Machine-learning estimates, not calculations

HfGeO4(112) on Ba2ZnAs2(010) | ML-r2SCAN+rVV10 | work of separation (WoS): 1.14 J/m2
TbTe(100) on FeSi(100) | ML-r2SCAN+rVV10 (remark: this method failed a lab check: work of separation) | work of separation (WoS): 2.32 J/m2
P4/mmm SrNb4O6(001) on Pm-3m BaSnO3(100) | ML-r2SCAN+rVV10 (remark: this method failed a lab check: work of separation) | work of separation (WoS): 3.36 J/m2
β-W(111) on SrZn2P2(0001) | ML-r2SCAN+rVV10 (remark: this method failed a lab check: work of separation) | work of separation (WoS): 3.38 J/m2
F-43m InSb(110) on Pnnm InS(100) | ML-r2SCAN+rVV10 | work of separation (WoS): 0.33 J/m2
AlB2(0001) on Mo3B2(100) | ML-r2SCAN+rVV10 | work of separation (WoS): 4.05 J/m2
I4/mmm In(110) on P-6m2 TaN(11-20) | ML-r2SCAN+rVV10 | work of separation (WoS): 2.37 J/m2
TiIr3(100) on RbHoS2(11-20) | ML-r2SCAN+rVV10 (remark: this method failed a lab check: work of separation) | work of separation (WoS): 1.81 J/m2
Pt(111) coating on LiTaO3(10−10) (lithium niobate structure) | ML-r2SCAN+rVV10 (remark: this method failed a lab check: a work of adhesion's change between two substrates) | interfacial cleavage energy: 1.17 J/m2
LaCd(110) on LaRu2(110) | ML-r2SCAN+rVV10 | work of separation (WoS): 2.92 J/m2
Immm Ti3B4(001) on Fm-3m InTe(100) | ML-r2SCAN+rVV10 | work of separation (WoS): 2.11 J/m2
I41md NbAs(001) on Im-3m V(100) | ML-r2SCAN+rVV10 | work of separation (WoS): 4.74 J/m2
Nb(100) on BaPd(010) | ML-r2SCAN+rVV10 | work of separation (WoS): 1.71 J/m2
Fm-3m ThN(111) on Fm-3m Co2MnSi(111) | ML-r2SCAN+rVV10 | work of separation (WoS): 4.1 J/m2
Mo(111) on Sc5Ge3(0001) | ML-r2SCAN+rVV10 | work of separation (WoS): 4.01 J/m2
P6/mmm YCu5(11-21) on I4/mcm CoSn2(110) | ML-r2SCAN+rVV10 | work of separation (WoS): 2.48 J/m2
AgInSe2(101) on cubic CuI(110) | ML-r2SCAN+rVV10 | work of separation (WoS): 0.26 J/m2
Immm Rb2PtS2(001) on Pnma Sb2Se3(101) | ML-r2SCAN+rVV10 | work of separation (WoS): 0.33 J/m2
R32 Ni3Se2(01-12) on R-3m Bi2Se3(0001) | ML-r2SCAN+rVV10 (remark: this method failed a lab check: work of separation) | work of separation (WoS): 0.23 J/m2
Fm-3m Li2Se(111) on Fm-3m SrO(100) | ML-r2SCAN+rVV10 | work of separation (WoS): 0.87 J/m2
Pt2B(0001) on V2AlC(0001) | ML-r2SCAN+rVV10 | work of separation (WoS): 5.59 J/m2
Im-3m Ta(100) on Fm-3m Li2Te(111) | ML-r2SCAN+rVV10 (remark: this method failed a lab check: work of separation) | work of separation (WoS): 0.99 J/m2
V3B2(201) on LiZnP(110) | ML-r2SCAN+rVV10 (remark: this method failed a lab check: work of separation) | work of separation (WoS): 2.6 J/m2
YGe(010) on Ta2N(10-10) | ML-r2SCAN+rVV10 | work of separation (WoS): 2.78 J/m2
Mo3Te4(10-11) on ZnPdF6(01-12) | ML-r2SCAN+rVV10 (remark: this method failed a lab check: work of separation) | work of separation (WoS): 0.75 J/m2
Pm-3m FeNi3(111) on P21/c XeF3(10-1) | ML-r2SCAN+rVV10 (remark: this method failed a lab check: work of separation) | work of separation (WoS): 2.9 J/m2
VB(010) on PdAs2(100) | ML-r2SCAN+rVV10 | work of separation (WoS): 3.37 J/m2
SrPd5(10-10) on PdGe(111) | ML-r2SCAN+rVV10 | work of separation (WoS): 3.49 J/m2
Pmmn Ag3Sn(001) on Cmc21 WP2(010) | ML-r2SCAN+rVV10 | work of separation (WoS): 1.21 J/m2
Sr2Nb5O9(001) on Ta(110) | ML-r2SCAN+rVV10 | work of separation (WoS): 2.41 J/m2
P63/mmc Nb2AlC(0001) on Fd-3m LuIr2(100) | ML-r2SCAN+rVV10 | work of separation (WoS): 4.97 J/m2
Pm-3m LaCd(110) on Fm-3m Mg2Ge(110) | ML-r2SCAN+rVV10 (remark: this method failed a lab check: work of separation) | work of separation (WoS): 1.54 J/m2